Machine-learning estimates, not calculations

Compound  Case  Method  Remark  Result
m-HfO2  nearest-neighbor Lu_{Hf}–Re_{Hf} pair  surrogate HSE  shallow levels aren't counted  transition level ε(-/2-) measured from the VBM 5.06 eV
corundum (Al2O3)  nearest-neighbor Fe_{Al}–Cr_{i} pair  ML-HSE  shallow levels aren't counted  transition level ε(0/-) measured from the VBM 5.7 eV